Ti2AlN/InGaP2(001) metal-semiconductor junction | ML-r²SCAN | γ_int: -0.67 J m⁻²
Mo2In3Cl9 (P6_3/mmc, No. 194) | ML-r²SCAN+U+rVV10 and HSE06 | optical permittivity ε_opt: 4.08
Zn2Ge3O8 (C2/m, No. 12), Zn self-interstitial (Zn(i)), growth conditions most conducive to defect formation | ML-r²SCAN with HSE06 band edges (remark: further charges may be stable) | midgap formation energy: 0.65 eV
C8H10Br2CdN6O2 (P-1, No. 2) | ML-r²SCAN+rVV10 | m_h*: 6.5 m0
CeTlS2 (R-3m, No. 166) | ML-r²SCAN+rVV10 | formation energy per atom: -1.70 eV/atom
LiRu7C (Imm2) | ML-r²SCAN | shear modulus G: 145 GPa
amorphous Hf0.9P0.1O2.05 on GaN | ML-r²SCAN with hybrid band edges (remark: a learned potential made the glass; this method failed a lab check) | electron injection barrier: 2.19 eV
Gd2Pb2O7 (Fd-3m, No. 227) | ML-r²SCAN | shear modulus G: 74 GPa